Values estimated by a neural network (not calculations).

With an ML model of a dielectric-dependent hybrid with spin–orbit coupling, we obtain for the AgTaO3/SrGeO3 heterojunction, pseudomorphic on CaZrO3(001) (remark: this method failed a lab check) a band offset VBM(AgTaO3) − VBM(SrGeO3) of 0.35 eV.
Calculations on the PbZrO3/Sr0.5Pb0.5ZrO3 heterojunction, pseudomorphic on BaTiO3(001) with an ML model of a dielectric-dependent hybrid with spin–orbit coupling (remark: this method failed a lab check) yield a band offset VBM(PbZrO3) − VBM(Sr0.5Pb0.5ZrO3) of -0.08 eV.